According to ML-RPBE, the (0001) surface of Hf9N4Si in P63/mmc has a DFT-RPBE OH adsorption energy of -2.37 eV.

At the ML-r2SCAN meta-GGA level, the (011) surface plane of orthorhombic Pt3PdNb2 in Pmm2, no. 25 shows a ΔE_ads(OH) at the r²SCAN level of -1.50 eV.

According to ML-RPBE, the (110) surface plane of cubic Mo18K4P11S11 in P-43m, no. 215 has an adsorption energy of atomic nitrogen at the GGA-RPBE level of 0.09 eV.

According to ML-RPBE, the (0001) surface plane of hexagonal TeZn in P6/mmm, no. 191 has an adsorption energy of atomic hydrogen at the GGA-RPBE level of 1.48 eV.